# Machine-learning estimates for real and hypothetical materials

hexagonal strontium zinc nitride Sr4ZnN3 (P6_3/mmc)
functional: ML-r2SCAN meta-GGA
bulk resistivity times mean free path along the axis where the product is largest: 453 ×10⁻¹⁶ Ω m²

orthorhombic intermetallic La3Ag3In2 (Cmcm)
functional: ML-r2SCAN meta-GGA
bulk resistivity times mean free path along the axis where the product is largest: 32.4 ×10⁻¹⁶ Ω m²

Ca9Hf6Ti4BiSb19 (P63/mmc)
functional: ML-r2SCAN meta-GGA
bulk resistivity times mean free path along the axis where the product is largest: 136 ×10⁻¹⁶ Ω m²

RuIrO5 (Cmcm)
functional: ML-r²SCAN+rVV10
bulk resistivity times mean free path along the axis where the product is largest: 52 ×10⁻¹⁶ Ω m²

Sc15Zn10Co6Cu4Pt3 (R-3)
functional: ML-r2SCAN meta-GGA
bulk resistivity times mean free path along the axis where the product is largest: 30.2 ×10⁻¹⁶ Ω m²

Ta2CoAl3 (P63/mmc)
functional: ML-r2SCAN meta-GGA
bulk resistivity times mean free path along the axis where the product is largest: 25.6 ×10⁻¹⁶ Ω m²

tetragonal S4ZnIn (P4/mmm)
functional: ML-r2SCAN meta-GGA
bulk resistivity times mean free path along the axis where the product is largest: 98 ×10⁻¹⁶ Ω m²

tetragonal intermetallic BaZnAl6 (P4/mmm)
functional: ML-r2SCAN meta-GGA
bulk resistivity times mean free path along the axis where the product is largest: 45.9 ×10⁻¹⁶ Ω m²

orthorhombic Zn2La2GeSi (Pmmn)
functional: ML-r2SCAN meta-GGA
bulk resistivity times mean free path along the axis where the product is largest: 42.3 ×10⁻¹⁶ Ω m²

triclinic Ir9Sn2Ni18Cu3Y6 (P1)
functional: ML-r2SCAN meta-GGA
bulk resistivity times mean free path along the axis where the product is largest: 30.3 ×10⁻¹⁶ Ω m²

HfCo2Ni (P4/mmm)
functional: ML-r2SCAN meta-GGA
bulk resistivity times mean free path along the axis where the product is largest: 15.5 ×10⁻¹⁶ Ω m²

tetragonal intermetallic LaPd6Au2 (P4_2/mnm)
functional: ML-r2SCAN meta-GGA
bulk resistivity times mean free path along the axis where the product is largest: 23.0 ×10⁻¹⁶ Ω m²